Estimated by a model fitted to DFT

Calculations on an orthorhombic Pd3B(110)/cubic ScPt(110) junction with ML-predicted r²SCAN+rVV10 yield a work of interfacial separation of 3.1 J/m2.
With ML-predicted r²SCAN+rVV10, we obtain for an antifluorite dirhodium phosphide (110)/tetragonal silver gallium selenide (101) junction (remark: this method failed a lab check: work of separation) a work of interfacial separation of 1.3 J/m2.
With ML-predicted r²SCAN+rVV10, we obtain for an α-MoB(001)/tetragonal strontium hydride chloride (001) junction (remark: this method failed a lab check: work of separation) a work of interfacial separation of 0.4 J/m2.
Calculations on Im-3m W(110) on Pnma BaCeO3(010) with ML-predicted r²SCAN+rVV10 (remark: this method failed a lab check: work of separation) yield a work of interfacial separation of 1.7 J/m2.
With ML-predicted r²SCAN+rVV10, we obtain for a bcc cesium(110)/half-Heusler lithium zinc nitride (110) junction (remark: this method failed a lab check: work of separation) a work of interfacial separation of 0.4 J/m2.
With ML-predicted r²SCAN+rVV10, we obtain for a tetragonal InGaP2(001) [zincblende (100)]/cubic copper tantalum selenide (100) junction a work of interfacial separation of 0.9 J/m2.
Calculations on a cubic V3Sb(100)/hexagonal titanium monoselenide (10-10) junction with ML-predicted r²SCAN+rVV10 yield a work of interfacial separation of 2 J/m2.
With ML-predicted r²SCAN+rVV10, we obtain for a fcc palladium(100)/orthorhombic ZrGeTe4(010) junction (remark: this method failed a lab check: work of separation) a work of interfacial separation of 1.8 J/m2.
Calculations on Pm-3m LaMg(110) on I-42d AgAlTe2(101) with ML-predicted r²SCAN+rVV10 (remark: this method failed a lab check: work of separation) yield a work of interfacial separation of 1.4 J/m2.
With ML-predicted r²SCAN+rVV10, we obtain for a hexagonal tungsten mononitride (0001)/anti-ThCr2Si2-type Gd2BiO2(001) junction a work of interfacial separation of 4.6 J/m2.
With ML-predicted r²SCAN+rVV10, we obtain for a fcc palladium(111)/α-Li3N(11-20) junction (remark: this method failed a lab check: work of separation) a work of interfacial separation of 2.5 J/m2.
Calculations on a hexagonal tungsten carbide (10-10)/cubic LaPt2(100) junction with ML-predicted r²SCAN+rVV10 yield a work of interfacial separation of 3.3 J/m2.
Calculations on a cubic cobalt chromite (110)/rhombohedral sodium bifluoride (01-12) junction with ML-predicted r²SCAN+rVV10 yield a work of interfacial separation of 0.8 J/m2.
Calculations on a cubic zinc selenide (111)B/rhombohedral Ba2NF(01-12) junction with ML-predicted r²SCAN+rVV10 yield a work of interfacial separation of 1.5 J/m2.
With ML-predicted r²SCAN+rVV10, we obtain for a rhombohedral PtTe(0001)/cubic vanadium nitride (100) junction a work of interfacial separation of 0.9 J/m2.
With ML-predicted r²SCAN+rVV10, we obtain for a L21 Co2MnAl(100)/cubic indium phosphide (100) junction (remark: this method failed a lab check: work of separation) a work of interfacial separation of 3 J/m2.
With ML-predicted r²SCAN+rVV10, we obtain for a B2 TiTc(111)/orthorhombic Ag3Sn(001) junction a work of interfacial separation of 3.1 J/m2.
With ML-predicted r²SCAN+rVV10, we obtain for a rock-salt thorium monophosphide (100)/orthorhombic strontium stannate (010) junction (remark: this method failed a lab check: work of separation) a work of interfacial separation of 2.6 J/m2.
With ML-predicted r²SCAN+rVV10, we obtain for a B2 TbMg(111)/cubic barium sulfide (100) junction (remark: this method failed a lab check: work of separation) a work of interfacial separation of 0.9 J/m2.
With ML-predicted r²SCAN+rVV10, we obtain for an orthorhombic strontium hafnate (010)/orthorhombic palladium diselenide (001) junction a work of interfacial separation of 0.8 J/m2.
With ML-predicted r²SCAN+rVV10, we obtain for a hexagonal molybdenum mononitride (10-10)/rock-salt protactinium nitride (100) junction a work of interfacial separation of 3.5 J/m2.
Calculations on the yttrium orthosilicate (−111) (X2 oxyorthosilicate structure)/titanium(0001) interface with ML-predicted r²SCAN+rVV10 (remark: this method failed a lab check: a work of adhesion's change between two substrates) yield a work of separation (WoS) of 2 J/m2.
With ML-predicted r²SCAN+rVV10, we obtain for a fcc platinum(111)/cubic barium selenide (100) junction (remark: this method failed a lab check: work of separation) a work of interfacial separation of 1.4 J/m2.
With ML-predicted r²SCAN+rVV10, we obtain for a cubic cadmium sulfide (111)A/rhombohedral KHoS2(0001) junction a work of interfacial separation of 0.4 J/m2.